Surrogate-model predictions for materials that may not exist (not first-principles results):

[ML-HSE06] Ba2TiS4 [P21/m], Ga on Ti's site (remark: further charges may be stable): (+/0) CTL above the VBM = 0.65 eV
[ML-r2SCAN with HSE06 band edges] GaPO4 [P3121], Br on O's site (remark: further charges may be stable): (+/0) CTL above the VBM = 4.73 eV
[ML-HSE06] trigonal Ag2GaFeO4 [P-3m1], Ag_Ga defect (remark: further charges may be stable): (+/0) CTL above the VBM = 0.17 eV
[ML-HSE06] monoclinic Cu2In2Se3S [C2], F_S defect (remark: further charges may be stable): (+/0) CTL above the VBM = 0.90 eV
[ML-HSE06] MgMnMo2N4 [P2/c], N vacancy (remark: further charges may be stable): (+/0) CTL above the VBM = 0.63 eV
[ML-HSE06] orthorhombic Ba4Sb4Se11 [Pnnm], Zn_Se defect (remark: further charges may be stable): (+/0) CTL above the VBM = 0.92 eV
[ML-HSE06] tetragonal AuIn5Se8 [P-42m], Se_In defect (remark: further charges may be stable): (+/0) CTL above the VBM = 0.34 eV
[ML-r2SCAN+rVV10 with HSE06 band edges] RbBaVSe4 [P21/m], interstitial Se (remark: further charges may be stable): (+/0) CTL above the VBM = 0.28 eV
[ML-r2SCAN+rVV10 with HSE06 band edges] monoclinic AsSe2 [C2], Sb_Se defect (remark: further charges may be stable): (+/0) CTL above the VBM = 0.51 eV
[ML-r2SCAN with HSE06 band edges] tetragonal zirconia, Nb_Zr defect (remark: further charges may be stable): (+/0) CTL above the VBM = 4.02 eV
[ML-HSE06] tetragonal YVO4 (yttrium orthovanadate) [I4_1/a], W_V defect (remark: further charges may be stable): (+/0) CTL above the VBM = 3.53 eV
[ML-HSE06] tetragonal Ag2BeSnS4 [I-4], V_Sn defect (remark: further charges may be stable): (+/0) CTL above the VBM = 0.89 eV
[ML-r2SCAN+rVV10 with HSE06 band edges] Mg6Si5H4O6 [P-31m], O on Si's site (remark: further charges may be stable): (+/0) CTL above the VBM = 0.43 eV
[ML-r2SCAN+rVV10 with HSE06 band edges] tetragonal AgCuInGaTe4 [I-4], vanadium replacing Cu (remark: further charges may be stable): (+/0) CTL above the VBM = 1.03 eV
[ML-DD-RSH-CAM] triclinic MgCrO4·H2O [P-1], Mg_i defect (remark: further charges may be stable): (+/0) CTL above the VBM = 4.59 eV
[ML-DD-RSH-CAM] Ag3InS3 [P21/c], S on Ag's site (remark: further charges may be stable): (+/0) CTL above the VBM = 0.71 eV
[ML-r2SCAN with HSE06 band edges] chalcopyrite BeGeAs2, As_Ge defect (remark: further charges may be stable): (+/0) CTL above the VBM = 0.84 eV
[ML-HSE06] monoclinic Ga4SiO8 [C2/m], Al_Ga defect (remark: further charges may be stable): (+/0) CTL above the VBM = 0.59 eV
[ML-DD-RSH-CAM] monoclinic Mg12Te2SeS9 [C2/m], Se_Mg defect (remark: further charges may be stable): (+/0) CTL above the VBM = 0.52 eV
[ML-HSE06] rhombohedral MgCd4S5 [R3m], Al_Mg defect (remark: further charges may be stable): (+/0) CTL above the VBM = 2.38 eV
[ML-HSE06] tetragonal CsNaTe [P4/nmm], Na_i defect (remark: further charges may be stable): (+/0) CTL above the VBM = 2.89 eV
[ML-r2SCAN with HSE06 band edges] α-bismuth niobate, W_Nb defect (remark: further charges may be stable): (+/0) CTL above the VBM = 3.52 eV
[ML-HSE06] monoclinic RuPSe [P2_1/c], Cl_Se defect (remark: further charges may be stable): (+/0) CTL above the VBM = 0.33 eV
[ML-HSE06] Ca9CoCu2O24 [Imm2], interstitial Cu (remark: further charges may be stable): (+/0) CTL above the VBM = 1.74 eV